Neural-network predictions:

At the ML-r2SCAN+U level, a (110)-oriented surface of Y3Ga3Cr2O12 (space group Ia-3d) shows a surface energy of 2.05 J/m2.
According to ML-r2SCAN+rVV10, a (331)-oriented surface of Zn3BeSe4 (space group P-43m) has a surface energy of 0.73 J/m2.